Estimated by a model fitted to DFT

According to estimated HSE06 hybrid DFT, the complex formed by iron at the hafnium position and the nitrogen interstitial in polar orthorhombic hafnium oxide (Pca2_1) (remark: shallow levels aren't counted) has a (0/+1) defect level above the top of the valence band of 2.24 eV.

At the ML-HSE06 hybrid DFT level, the complex formed by hafnium at the cadmium position and indium at the cadmium position in sphalerite-type cadmium telluride shows a binding energy for Hf_Cd⁰ + In_Cd⁺¹ -> (Hf_Cd–In_Cd)⁺¹ (isolated defects minus complex) of 0.09 eV.

At the ML-estimated HSE06 hybrid DFT level, the complex formed by indium at the molybdenum position and tantalum at the molybdenum position in 2H-molybdenum disulfide (remark: shallow levels aren't counted) shows a (-3/-2) defect level below the bottom of the conduction band of 0.56 eV.

According to ML-estimated HSE06 hybrid DFT, the complex formed by a gallium vacancy defect and the copper interstitial in β-gallium oxide (remark: shallow levels aren't counted) has a (-1/0) defect level below the bottom of the conduction band of 2.21 eV.

At the surrogate r2SCAN meta-GGA level, silicon-vacancy-assisted migration of silicon-site oxygen in SiC (silicon carbide) (P6_3mc) (4H, -2 charge state) shows a migration barrier of 6.28 eV.

According to surrogate HSE06 hybrid DFT, the complex formed by carbon at the gallium position and the copper interstitial in hexagonal gallium nitride has a binding energy for Fermi level in the middle of the gap (isolated defects minus complex) of 0.85 eV.

At the ML-HSE06 hybrid DFT level, C on P's site next to Zr on In's site in zinc-blende InP (F-43m) shows a binding energy for C_P⁻¹ + Zr_In⁺¹ -> (C_P–Zr_In)⁰ (isolated defects minus complex) of 0.42 eV.

According to ML-estimated HSE06 hybrid DFT, the complex formed by lanthanum at the boron position and the oxygen interstitial in c-boron nitride has a binding energy for La_B⁺² + O_i⁰ -> (La_B–O_i)⁺² (isolated defects minus complex) of 1.46 eV.

At the ML-estimated HSE06 hybrid DFT level, the complex formed by lithium at the zirconium position and phosphorus at the silicon position in zircon-type ZrSiO4 shows a binding energy for Li_Zr⁻¹ + P_Si⁺¹ -> (Li_Zr–P_Si)⁰ (isolated defects minus complex) of 0.71 eV.

According to ML-predicted HSE06 hybrid DFT, the complex formed by rhenium at the tungsten position and selenium at the sulfur position in tungstenite (tungsten disulfide) (P6_3/mmc) (remark: shallow levels aren't counted) has a (-1/0) defect level above the top of the valence band of 1.5 eV.

According to estimated HSE06 hybrid DFT, the complex formed by cadmium at the aluminum position and the sodium interstitial in alpha-alumina has a binding energy for Cd_Al⁰ + Na_i⁺¹ -> (Cd_Al–Na_i)⁺¹ (isolated defects minus complex) of 0.27 eV.

At the ML-predicted HSE06 hybrid DFT level, the complex formed by aluminum at the gallium position and yttrium at the gallium position in zincblende gallium arsenide (F-43m) shows a binding energy for Al_Ga⁰ + Y_Ga⁰ -> (Al_Ga–Y_Ga)⁰ (isolated defects minus complex) of 0.01 eV.